A fitted model's guesses for possibly hypothetical materials:

We ran ML-r²SCAN+rVV10 with HSE06 band edges on a vacant Se site in tungsten sulfoselenide in P$\bar{3}$m1 (optimal growth conditions for forming the defect) (remark: further charges may be stable) and found that its formation energy (E$_{F}$ = E$_{g}$/2) is 1.9 eV.
We ran ML-r²SCAN with HSE06 band edges on Ba vacancy in Ba2NbN3 in Cmce (in the growth that favours it most) (remark: further charges may be stable) and found that its formation energy (E$_{F}$ = E$_{g}$/2) is 2.3 eV.
When a vacant S site in Ca$_{2}$S$_{4}$Sn in P2$_{1}$/m (optimal growth conditions for forming the defect) is calculated with ML-r²SCAN with HSE06 band edges (remark: further charges may be stable), the formation energy (E$_{F}$ = E$_{g}$/2) is 0.9 eV.
When interstitial H in Ba2AcZr3AsO8 in P4/nmm is calculated with an ML model of the study of a defect (r²SCAN, against HSE06's band edges) (remark: further charges may be stable), the defect formation energy (DFE) with E$_{F}$ at the center of the band gap, under defect-favoring growth conditions is 1.1 eV.
We ran an ML model of the study of a defect (r²SCAN, against HSE06's band edges) on Li on Ca's site in Ca2YNaHg2O6 in P21/m (remark: further charges may be stable) and found that its defect formation energy (DFE) with E$_{F}$ at the center of the band gap, under defect-favoring growth conditions is 0.9 eV.
When substitutional Te on the As site in AsCsSe$_{2}$ in Pbca (optimal growth conditions for forming the defect) is calculated with ML-r²SCAN+rVV10 with HSE06 band edges (remark: further charges may be stable), the formation energy (E$_{F}$ = E$_{g}$/2) is 0.9 eV.
We ran ML-r²SCAN+rVV10 with HSE06 band edges on a Te-on-S antisite defect in Ag$_{2}$S$_{2}$SnTe in Imm2 (optimal growth conditions for forming the defect) (remark: further charges may be stable) and found that its formation energy (E$_{F}$ = E$_{g}$/2) is 0.0 eV.
When Se in an interstitial position in AsBSi$_{2}$ in I$\bar{4}$2d is calculated with an ML model of the study of a defect (r²SCAN, against HSE06's band edges) (remark: further charges may be stable), the defect formation energy (DFE) with E$_{F}$ at the center of the band gap, under defect-favoring growth conditions is 4.9 eV.
When substitutional Se on the As site in AsRhSb in P2$_{1}$/c (optimal growth conditions for forming the defect) is calculated with ML-r²SCAN with HSE06 band edges (remark: further charges may be stable), the formation energy (E$_{F}$ = E$_{g}$/2) is 0.3 eV.
We ran ML-r²SCAN with HSE06 band edges on substitutional O on the N site in ordered Ga$_{0.875}$Al$_{0.125}$N in Cm (optimal growth conditions for forming the defect) (remark: further charges may be stable) and found that its formation energy (E$_{F}$ = E$_{g}$/2) is 0.1 eV.
When a vacant O site in ClO$_{3}$RbSe in P2$_{1}$ (optimal growth conditions for forming the defect) is calculated with ML-r²SCAN with HSE06 band edges (remark: further charges may be stable), the formation energy (E$_{F}$ = E$_{g}$/2) is 0.5 eV.
When substitutional Sn on the Bi site in BiNiSc in F$\bar{4}$3m (optimal growth conditions for forming the defect) is calculated with ML-r²SCAN with HSE06 band edges (remark: further charges may be stable), the formation energy (E$_{F}$ = E$_{g}$/2) is -0.4 eV.
We ran ML-r²SCAN+rVV10 with HSE06 band edges on substitutional Si on the Al site in Al$_{2}$BiSb in I$\bar{4}$2d (optimal growth conditions for forming the defect) (remark: further charges may be stable) and found that its formation energy (E$_{F}$ = E$_{g}$/2) is 1.2 eV.
We ran ML-r²SCAN with HSE06 band edges on S vacancy in HgMoW3S8 in C2/m (in the growth that favours it most) (remark: further charges may be stable) and found that its formation energy (E$_{F}$ = E$_{g}$/2) is 1.8 eV.
We ran ML-r²SCAN+rVV10 with HSE06 band edges on substitutional Zr on the W site in ordered W$_{0.5}$Mo$_{0.5}$S$_{2}$ in P$\bar{3}$m1 (optimal growth conditions for forming the defect) (remark: further charges may be stable) and found that its formation energy (E$_{F}$ = E$_{g}$/2) is 1.8 eV.
When a vacant P site in AgGe$_{3}$O$_{24}$P$_{6}$Sr$_{2}$ in P1 (optimal growth conditions for forming the defect) is calculated with ML-r²SCAN with HSE06 band edges (remark: further charges may be stable), the formation energy (E$_{F}$ = E$_{g}$/2) is 5.9 eV.
We ran an ML model of the study of a defect (r²SCAN, against HSE06's band edges) on H in an interstitial position in IrO$_{5}$Sr$_{2}$ in Pnma (remark: further charges may be stable) and found that its defect formation energy (DFE) with E$_{F}$ at the center of the band gap, under defect-favoring growth conditions is 0.1 eV.
When substitutional Tm on the Au site in Au$_{3}$GaO$_{6}$ in Ia$\bar{3}$ (optimal growth conditions for forming the defect) is calculated with ML-r²SCAN with HSE06 band edges (remark: further charges may be stable), the formation energy (E$_{F}$ = E$_{g}$/2) is 1.8 eV.
When Pt on F's site in SrPtF6 in R-3 (in the growth that favours it most) is calculated with ML-r²SCAN with HSE06 band edges (remark: further charges may be stable), the formation energy (E$_{F}$ = E$_{g}$/2) is 3.1 eV.
When substitutional C on the P site in P$_{2}$PtSi$_{3}$ in P1 (optimal growth conditions for forming the defect) is calculated with ML-r²SCAN with HSE06 band edges (remark: further charges may be stable), the formation energy (E$_{F}$ = E$_{g}$/2) is 1.7 eV.
We ran ML-r²SCAN+rVV10 with HSE06 band edges on a vacant Se site in FeNaSe$_{2}$ in P3m1 (optimal growth conditions for forming the defect) (remark: further charges may be stable) and found that its formation energy (E$_{F}$ = E$_{g}$/2) is 1.5 eV.
When substitutional Pd on the Cu site in copper thiophosphate in Pmn2$_{1}$ (optimal growth conditions for forming the defect) is calculated with ML-r²SCAN with HSE06 band edges (remark: further charges may be stable), the formation energy (E$_{F}$ = E$_{g}$/2) is 1.2 eV.
When substitutional Hf on the Dy site in Dy$_{2}$OS$_{2}$ in P2$_{1}$/c (optimal growth conditions for forming the defect) is calculated with ML-r²SCAN with HSE06 band edges (remark: further charges may be stable), the formation energy (E$_{F}$ = E$_{g}$/2) is -0.2 eV.
When H in an interstitial position in ordered Ga$_{0.75}$Al$_{0.25}$P in I$\bar{4}$2m is calculated with an ML model of the study of a defect (r²SCAN, against HSE06's band edges) (remark: further charges may be stable), the defect formation energy (DFE) with E$_{F}$ at the center of the band gap, under defect-favoring growth conditions is 2.2 eV.